Surrogate-model predictions

delafossite PtCoO<sub>2</sub> (01-12)/cubic Yb (111) stack by ML-predicted r2SCAN+rVV10 => work of separation 2.97 J/m²
K2PtCl4(001)/Ag2O(110) by ML-predicted r2SCAN+rVV10 => work of separation 0.85 J/m²
hexagonal Ru (10-10)/monoclinic BiVO<sub>4</sub> (010) stack by ML-predicted r2SCAN+rVV10 (remark: this method failed a lab check: work of separation) => work of separation 1.45 J/m²
P6/mmm NbB2(10-11) on Pm-3m LaMg(100) by ML-predicted r2SCAN+rVV10 => work of separation 2.56 J/m²
cubic BN (110)/orthorhombic PtF<sub>4</sub> (110) stack by ML-predicted r2SCAN+rVV10 => work of separation 0.88 J/m²
trigonal Sb<sub>2</sub>Te (0001)/cubic LaSe (100) stack by ML-predicted r2SCAN+rVV10 => work of separation 0.91 J/m²
hexagonal Nb<sub>2</sub>GaC (0001)/cubic HfW<sub>2</sub> (111) stack by ML-predicted r2SCAN+rVV10 => work of separation 6.4 J/m²
F-43m TiPtGe(110) on P4/nmm AgLaOS(001) by ML-predicted r2SCAN+rVV10 => work of separation 2.26 J/m²
Fm-3m LaMg3(110) on Pnma Ca2GeO4(010) by ML-predicted r2SCAN+rVV10 (remark: this method failed a lab check: work of separation) => work of separation 1.05 J/m²
Fm-3m Pt(100) on Fm-3m CdO(100) by ML-predicted r2SCAN+rVV10 (remark: this method failed a lab check: work of separation) => work of separation 1.66 J/m²
Fm-3m PtIn2(111) on Fd-3m ZnFe2O4(111) by ML-predicted r2SCAN+rVV10 (remark: this method failed a lab check: work of separation) => work of separation 1.25 J/m²
hexagonal Nb<sub>2</sub>GaC (10-10)/M'-GdTaO<sub>4</sub> (010) stack by ML-predicted r2SCAN+rVV10 (remark: this method failed a lab check: work of separation) => work of separation 0.85 J/m²
α-MoB (001)/monoclinic TiS<sub>3</sub> (001) stack by ML-predicted r2SCAN+rVV10 (remark: this method failed a lab check: work of separation) => work of separation 1.19 J/m²
cubic CoSi (111)/rhombohedral NaScO<sub>2</sub> (0001) stack by ML-predicted r2SCAN+rVV10 (remark: this method failed a lab check: work of separation) => work of separation 0.92 J/m²
half-Heusler NbFeSb (110)/tetragonal PbTiO<sub>3</sub> (100) stack by ML-predicted r2SCAN+rVV10 => work of separation 1.69 J/m²
cubic LaNi<sub>2</sub> (100)/cubic ScAl<sub>3</sub> (100) stack by ML-predicted r2SCAN+rVV10 => work of separation 2.97 J/m²
tetragonal Ta<sub>3</sub>B<sub>2</sub> (100)/orthorhombic BaPd (010) stack by ML-predicted r2SCAN+rVV10 => work of separation 2.35 J/m²
cubic VH<sub>2</sub> (111)/hcp Os (10-10) stack by ML-predicted r2SCAN+rVV10 => work of separation 4.19 J/m²
C40 TaGe<sub>2</sub> (0001)/orthorhombic KAuO<sub>2</sub> (010) stack by ML-predicted r2SCAN+rVV10 (remark: this method failed a lab check: work of separation) => work of separation 0.37 J/m²
cubic CsF (100)/monoclinic Gd<sub>3</sub>BiO<sub>3</sub> (100) stack by ML-predicted r2SCAN+rVV10 => work of separation 0.76 J/m²
trigonal Co<sub>2</sub>AlSi<sub>2</sub> (01-11)/β-Mg<sub>2</sub>Si (111) stack by ML-predicted r2SCAN+rVV10 (remark: this method failed a lab check: work of separation) => work of separation 1.33 J/m²
cubic CoSi<sub>2</sub> (110)/tetragonal WSi<sub>2</sub> (110) stack by ML-predicted r2SCAN+rVV10 => work of separation 3.99 J/m²
Pnma ScAlO3(110) on Pnnm OsP2(010) by ML-predicted r2SCAN+rVV10 => work of separation 1.33 J/m²
I41/amd YPO4(100) on F-43m BeS(111)A by ML-predicted r2SCAN+rVV10 => work of separation 1.19 J/m²